Estimates for ideal, clean interfaces

compound  functional  remark  work of separation [J/m²]
cubic SrO(100)/rhombohedral NiTiO3(0001) stack  ML-r2SCAN+rVV10  -  1.59
cubic BaSnO3(100)/tetragonal Na2HgO2(001) stack  ML-r2SCAN+rVV10  -  0.97
cubic CsH(110)/orthorhombic Sr2Ta2O7(010) stack  ML-r2SCAN+rVV10  -  0.61
hexagonal Zn(0001)/L21 Co2FeAl(110) stack  ML-r2SCAN+rVV10  -  2.5
orthorhombic LaRh(001)/cubic MgAl2O4(100) stack  ML-r2SCAN+rVV10  this method failed a lab check: work of separation  2.47
monoclinic Ni3Sn4(20-1)/cubic AlAs(111)B stack  ML-r2SCAN+rVV10  this method failed a lab check: work of separation  1.55
fcc Al(100)/tetragonal ZrAl3(101) stack  ML-r2SCAN+rVV10  -  2.54
tetragonal Ti5Si4(101)/hexagonal TiSe(10-10) stack  ML-r2SCAN+rVV10  -  2.21
cubic TiN(100)/tetragonal Mo3B2(100) stack  ML-r2SCAN+rVV10  -  3.63
C15 NdMg2(110)/orthorhombic LaRh(010) stack  ML-r2SCAN+rVV10  -  1.49
cubic RuAl(110)/monoclinic PbTi3O7(100) stack  ML-r2SCAN+rVV10  this method failed a lab check: work of separation  1.09
CsCl-type NdCd(110)/skutterudite IrSb3(110) stack  ML-r2SCAN+rVV10  this method failed a lab check: work of separation  2.15
cubic LuMg(100)/δ-Ni2Si(001) stack  ML-r2SCAN+rVV10  -  4.27
rhombohedral KNdTe2(0001)/α-Mg3Sb2(10-11) stack  ML-r2SCAN+rVV10  -  0.45
P42/mnm MgF2(110) on Fm-3m Rb2PtCl6(100)  ML-r2SCAN+rVV10  -  0.18
Cu3Au(111)–B-terminated rhombohedral MoB2-type MoB2(0001) interface  ML-r2SCAN+rVV10  this method has passed no lab check, and failed one on pairs that react  2.92
Fm-3m MgO(100) on I41/amd HfSiO4(110)  ML-r2SCAN+rVV10  -  0.89
Fd-3m ZrMo2(111) on Im-3m Mo(111)  ML-r2SCAN+rVV10  -  5.06
Pm-3m LiTl(110) on R-3c Cr2O3(01-12)  ML-r2SCAN+rVV10  this method failed a lab check: work of separation  1.57
NiAs-type RhTe(10-10)/tetragonal Pd4S(100) stack  ML-r2SCAN+rVV10  -  2.03
bcc W(110)/orthorhombic Pt2Ge3(201) stack  ML-r2SCAN+rVV10  -  3.91
Cmcm ZrSi2(010) on Pm-3m Ba3SnO(110)  ML-r2SCAN+rVV10  -  1.16
P63/mmc ScAl3C3(0001) on P-3m1 La2O2S(0001)  ML-r2SCAN+rVV10  -  1.56
R-3m HgIn(10-14) on Fd-3m LaMg2(110)  ML-r2SCAN+rVV10  -  2.08
Im-3m W(100) on Fd-3m LaRu2(110)  ML-r2SCAN+rVV10  -  5.62
orthorhombic Ti3B4(001)/orthorhombic K2Se3(110) stack  ML-r2SCAN+rVV10  this method failed a lab check: work of separation  2.28
tetragonal CoSn2(100)/antifluorite Li2O(111) stack  ML-r2SCAN+rVV10  this method failed a lab check: work of separation  0.46
Pnma YScO3(110) on R-3c Fe2O3(01-12)  ML-r2SCAN+rVV10  -  2.05
tetragonal Nb4O5(201)/tetragonal MgF2(110) stack  ML-r2SCAN+rVV10  this method failed a lab check: work of separation  0.93
P4/mbm Nb3B2(110) on Pa-3 RuTe2(110)  ML-r2SCAN+rVV10  this method failed a lab check: work of separation  3.62
tetragonal MoO2(101)/rhombohedral Cs2O(0001) stack  ML-r2SCAN+rVV10  this method failed a lab check: work of separation  0.68
Pm-3m VTc(111) on Fd-3m Si(110)  ML-r2SCAN+rVV10  this method failed a lab check: work of separation  4.66